Estimates for ideal, clean interfaces

estimated r2SCAN+rVV10 gives a Fd-3m Lu2Ti2O7(110)/P4mm BaTiO3(100) junction a work of separation of 1.18 J/m².
estimated r2SCAN+rVV10 predicts that a P63/mmc Ti(0001)/F-43m ZnTe(111)B junction (remark: this method failed a lab check: work of separation) has a work of separation of 2.21 J/m².
estimated r2SCAN+rVV10 gives a P2/c MgWO4(010)/Ibam Na3AgO2(011) junction a work of separation of 0.72 J/m².
estimated r2SCAN+rVV10 gives a Cc Cu2GeSe3(010)/Pnma GdScO3(100) junction a work of separation of 1.14 J/m².
estimated r2SCAN+rVV10 predicts that a Pm-3m HfIr3(110)/Cmcm BaPd(010) junction has a work of separation of 2.23 J/m².
estimated r2SCAN+rVV10 gives a P-31m Ta2N(0001)/R-3c Ti2O3(0001) junction a work of separation of 3.37 J/m².
estimated r2SCAN+rVV10 predicts that a Pm-3m HfIr3(100)/P63/mmc WSe2(0001) junction (remark: this method failed a lab check: work of separation) has a work of separation of 1.63 J/m².
estimated r2SCAN+rVV10 predicts that a Pnma PdGe(011)/Fd-3m Ge(111) junction (remark: this method failed a lab check: work of separation) has a work of separation of 1.83 J/m².
estimated r2SCAN+rVV10 gives a Zr(0001) coating on anti-CdI2-type Ta2C(01−11) (remark: this method has passed no lab check, and failed one on pairs that react) a work of separation of 4.16 J/m².
estimated r2SCAN+rVV10 predicts that a P3121 Te(10-10)/I4/mmm Ba2ZnN2(001) junction has a work of separation of 0.65 J/m².
estimated r2SCAN+rVV10 gives a P63/mmc Ti2AlN(0001)/Fm-3m Cs2TeBr6(111) junction (remark: this method failed a lab check: work of separation) a work of separation of 1.76 J/m².
estimated r2SCAN+rVV10 predicts that a Pm-3m ThRh3(110)/I4/mcm Nb5Ge3(110) junction has a work of separation of 4.82 J/m².
estimated r2SCAN+rVV10 predicts that Pm-3m ScAl3(110) on Pbam Ru5Si3(110) has a work of separation of 4.3 J/m².
estimated r2SCAN+rVV10 gives a Fm-3m LaBi(100)/Fm-3m ScS(100) junction a work of separation of 0.59 J/m².
estimated r2SCAN+rVV10 gives an I41/amd Mo2N(001)/Cmcm FeAl6(100) junction a work of separation of 3.13 J/m².
estimated r2SCAN+rVV10 predicts that an I4/mmm TiAl3(001)/I41/a ZrGeO4(001) junction (remark: this method failed a lab check: work of separation) has a work of separation of 1.66 J/m².
estimated r2SCAN+rVV10 predicts that a C2/m Sr2Ru3O10(10-1)/Pnma FeB(001) junction has a work of separation of 3.54 J/m².
estimated r2SCAN+rVV10 gives a Ga(010) coating on orthorhombic perovskite-type YAlO3(100) (remark: this method failed a lab check: a work of adhesion's change between two substrates) a work of separation of 0.93 J/m².
estimated r2SCAN+rVV10 predicts that a P-6m2 WC(10-10)/Pm-3m K3OI(100) junction (remark: this method failed a lab check: work of separation) has a work of separation of 0.85 J/m².
estimated r2SCAN+rVV10 predicts that a Pm-3m LuPd(110)/F-43m GaAs(110) junction (remark: this method failed a lab check: work of separation) has a work of separation of 1.85 J/m².
estimated r2SCAN+rVV10 gives a Pm-3m YbPd(110)/P21/c TaON(100) junction (remark: this method failed a lab check: work of separation) a work of separation of 1.99 J/m².
estimated r2SCAN+rVV10 predicts that P-3m1 Pr2O2S(01-11) on P42/mmc PtS(110) has a work of separation of 1.06 J/m².
estimated r2SCAN+rVV10 predicts that P-421c Pd4S(100) on Cmcm Y3Ge4(001) has a work of separation of 3.59 J/m².
estimated r2SCAN+rVV10 gives P4/mbm YB4(100) on Fm-3m Co(110) a work of separation of 2.38 J/m².
estimated r2SCAN+rVV10 gives a P63/mmc Be(0001)/Fm-3m PbS(110) junction (remark: this method failed a lab check: work of separation) a work of separation of 0.83 J/m².
estimated r2SCAN+rVV10 predicts that a Pm-3m PaIr3(111)/I41/amd BaCu2O2(100) junction (remark: this method failed a lab check: work of separation) has a work of separation of 2.15 J/m².
estimated r2SCAN+rVV10 gives a Fddd TiSi2(010)/P63/mmc Ta2AlC(0001) junction a work of separation of 4.43 J/m².
estimated r2SCAN+rVV10 gives F-43m AlSb(100) on Fm-3m NaF(100) a work of separation of 0.48 J/m².
estimated r2SCAN+rVV10 gives a P4/mmm FeNi(001)/R-3m B(01-12) junction (remark: this method failed a lab check: work of separation) a work of separation of 4.22 J/m².
estimated r2SCAN+rVV10 gives Pnnm FeAs2(010) on P-3m1 MgBe2N2(0001) a work of separation of 0.58 J/m².
estimated r2SCAN+rVV10 predicts that a P-6m2 NbN(10-10)/P-43m Cu3TaTe4(110) junction (remark: this method failed a lab check: work of separation) has a work of separation of 0.6 J/m².
estimated r2SCAN+rVV10 gives a Pm-3m ZrRh3(100)/P4mm BaTiO3(100) junction (remark: this method failed a lab check: work of separation) a work of separation of 3.04 J/m².